Estimates for ideal, clean interfaces

Q: What does surrogate r2SCAN+rVV10 give for a Rh(111) (Fm-3m)/CuTe(001) (Pmmn) junction?
A: The work of separation is 1.76 J/m².